Within ML-r2SCAN meta-GGA, CdInGaS4 (#162) is found to have a mean electron effective mass of 0.217 electron masses.

Within ML-r2SCAN+rVV10 with HSE06 band edges, Mg(0001) on ScPO4(100) (zircon structure) is found to have an electron barrier of 1.31 eV.

Within ML-r2SCAN, quasi-harmonic to first order, BiPd3S4 (#223) is found to have a mean linear thermal expansion at 300 K by r2SCAN of 8.2 10⁻⁶/K.

CrB2 (#62) was studied in ML-r2SCAN meta-GGA, where its shear modulus equals 246 GPa.

HgBeTe2 (#31) was studied in ML-r2SCAN+rVV10 (remark: without LO-TO splitting), where its highest zone-center phonon frequency equals 473 cm⁻¹.

Within ML-HSE06 with spin–orbit coupling, Zn0.375Cd0.625S0.6875Te0.3125/Al0.75Ga0.25Sb on GaSb(001) (remark: this method failed a lab check) is found to have a hole barrier from the first layer into the second of -0.89 eV.

Within ML-HSE06 hybrid DFT, the arsenic vacancy in CaHfAs2 (#122) (remark: further charges may be stable) is found to have a transition level above valence band (0/-1) of 1.60 eV.

Within ML-r2SCAN+rVV10, CsRbSiTe3 (#14) is found to have a mean electron effective mass of 1.15 electron masses.

A (0001)-oriented surface of InAlO3 (#148) (from the bulk band edges) was studied in ML-r2SCAN meta-GGA, where its ionization potential equals 6.15 eV.

glassy Sn0.59Si0.25Mg0.16O1.84 was studied in ML-r2SCAN meta-GGA (remark: a learned potential made the glass), where its static dielectric constant equals 11.2.

Within ML-r2SCAN+rVV10 with HSE06 band edges, rhombohedral MgCN2(01-12) with an oP10-CrB4(101) overlayer (remark: this method failed a lab check) is found to have an electron barrier of 2.48 eV.

Within ML-r2SCAN+rVV10, ZnPbP14 (#62) (temperature: 300) is found to have a mean lattice thermal conductivity with one isotope of each element at 300 K by the Boltzmann equation in r2SCAN of 2.58 W/(m K).

Within ML-r2SCAN with hybrid band edges, an InSb channel with an amorphous BeAs0.26O0.61 dielectric (remark: a learned potential made the glass; this method failed a lab check) is found to have an electron barrier of 3.29 eV.

BL OsTaS4 was studied in ML-r2SCAN+rVV10 (remark: this method failed a lab check), where its work of separation equals 0.360 J/m².

Within ML-r2SCAN and r2SCAN+rVV10, FeSn2(CN)6 (#147) is found to have a static dielectric constant of 8.2.

Within ML-r2SCAN meta-GGA, Sr3Pt2Zn3 (#63) is found to have a shear modulus of 19.4 GPa.

Within ML-r2SCAN+rVV10, Mg2In6Sn (#127) is found to have an estimated band gap of 0.00 eV.

Within ML-r2SCAN meta-GGA, Mg6CuIn2 (P-62m) is found to have a shear modulus of 24.6 GPa.

Within an ML model of a dielectric-dependent hybrid with spin–orbit coupling, the interface of CaZrO3 with KTaO3, coherently strained to (001)-oriented LaScO3 (remark: this method failed a lab check) is found to have an electron barrier from the first layer into the second of -2.04 eV.

Within ML-r2SCAN+rVV10 with HSE06 band edges, palmierite-type Ba3P2O8(0001) with a hexagonal LaGa2(10-11) overlayer (remark: this method failed a lab check) is found to have an electron barrier of 3.15 eV.

Within ML-HSE06 hybrid DFT, a (11-20)-oriented surface of BiBO3 (#161) (from the bulk band edges) is found to have an ionization potential of 7.28 eV.

Sc2CdN (#63) was studied in ML-r2SCAN meta-GGA, where its estimated band gap equals 0.00 eV.

Within ML-r2SCAN meta-GGA, Zr7Ta2B6C2 (#191) is found to have a shear modulus of 152 GPa.

Al2Sb5Os2Au (#64) was studied in ML-r2SCAN+rVV10, where its formation energy equals -0.08 eV per atom.